Surrogate-model predictions

| Crystal | Functional | Remark | Work of separation [J/m²] |
|---|---|---|---|
| Fm-3m Cs2SnCl6(111) on Fm-3m PbSe(111) | ML-r²SCAN+rVV10 | - | 0.2 |
| Cd (0001)/V-terminated V2AlC (0001) (211 MAX type) interface | ML-r²SCAN+rVV10 | this method has passed no lab check, and failed one on pairs that react | 2.63 |
| cubic PbTiO3 (100) with a Zn2SnO4 (001) [spinel (100)] overlayer | ML-r²SCAN+rVV10 | - | 1.59 |
| NaRhO2 (0001) with a LuPd (111) overlayer | ML-r²SCAN+rVV10 | this method failed a lab check: work of separation | 0.85 |
| ScPd3 (111) with a TaIr3 (111) overlayer | ML-r²SCAN+rVV10 | - | 4.94 |
| Ag (111)/Li-terminated LiAlO2 (101) (γ-LiAlO2 type) interface | ML-r²SCAN+rVV10 | this method failed a lab check: a work of adhesion's change between two substrates | 0.52 |
| NbAs2 (001) with a Sr3SnO (110) overlayer | ML-r²SCAN+rVV10 | - | 1.78 |
| Cu2ZnSnS4 (001) with a WO3 (001) overlayer | ML-r²SCAN+rVV10 | - | 0.58 |
| BaCeO3 (001) with a Cs (110) overlayer | ML-r²SCAN+rVV10 | this method failed a lab check: work of separation | 0.51 |
| NbGa3 (001) with a Cu (100) overlayer | ML-r²SCAN+rVV10 | - | 2.94 |
| Pm-3m MgAu(110) on P63/mmc Ti(10-10) | ML-r²SCAN+rVV10 | - | 2.83 |
| Cu2CdSnS4 (001) with a Pd7Se2 (001) overlayer | ML-r²SCAN+rVV10 | this method failed a lab check: work of separation | 1.25 |
| Ag2SiO3 (001) with a Na2Se (110) overlayer | ML-r²SCAN+rVV10 | - | 1.35 |
| V (110) with a MoP (10-11) overlayer | ML-r²SCAN+rVV10 | - | 5.07 |
| XeF2 (101) with a Mg3NF3 (100) overlayer | ML-r²SCAN+rVV10 | - | 0.72 |
| KCl (100) with a CdUO4 (010) overlayer | ML-r²SCAN+rVV10 | - | 0.31 |
| I-42m Cu2ZnGeSe4(001) on I4/mmm K2HgO2(001) | ML-r²SCAN+rVV10 | - | 0.54 |
| MgB4 (001) with a TaBO4 (110) overlayer | ML-r²SCAN+rVV10 | - | 2.06 |
| Hf3AlN (010) with a TaAs2 (10-1) overlayer | ML-r²SCAN+rVV10 | - | 3.89 |
| Y (0001)/WB (112) (α-MoB type) interface | ML-r²SCAN+rVV10 | this method has passed no lab check, and failed one on pairs that react | 3.69 |
| CaCrO4 (110) with a Zr (10-10) overlayer | ML-r²SCAN+rVV10 | this method failed a lab check: work of separation | 5.67 |
| Na (110) with a LaCd (110) overlayer | ML-r²SCAN+rVV10 | - | 0.79 |
| P-4m2 AlInAs2(100) [zincblende (110)] on C2/c LiTa3O8(110) | ML-r²SCAN+rVV10 | - | 0.7 |
| AlPO4 (10-10) with a MoP (0001) overlayer | ML-r²SCAN+rVV10 | this method failed a lab check: work of separation | 1.19 |
| R-3m PtTe(0001) on P4/mmm FePt(001) | ML-r²SCAN+rVV10 | - | 2.16 |
| Fm-3m Pt(111) on Fd-3m ZrW2(111) | ML-r²SCAN+rVV10 | - | 6.15 |
| PbS (100) with a RhSi (100) overlayer | ML-r²SCAN+rVV10 | this method failed a lab check: work of separation | 1.07 |
| MnPS3 (001) with an YPd3 (111) overlayer | ML-r²SCAN+rVV10 | this method failed a lab check: work of separation | 1.37 |
| hexagonal NbN (10-12) with a Ni3Sn4 (001) overlayer | ML-r²SCAN+rVV10 | - | 3.47 |
| NiGe (101) with a ZrW2 (110) overlayer | ML-r²SCAN+rVV10 | - | 4.31 |
| Na3OCl (110) with a CdZnTe2 (112) [zincblende (110)] overlayer | ML-r²SCAN+rVV10 | - | 0.89 |
| Cu2HgGeS4 (103) with a Bi2MoO6 (120) overlayer | ML-r²SCAN+rVV10 | - | 0.61 |